compound & symmetry & system & functional & result \\
\hline
Mg₁₅Hf₁₆WC₃₂ & Pmm2, No. 25 & - & ML-DFT-r2SCAN & bulk modulus K 174 GPa \\
Ba₅Ge₃ & P6₃/mcm, No. 193 & neutral barium vacancy defect, barium chemical potential at its upper limit & ML-DFT-r2SCAN & energy of formation 1.59 eV \\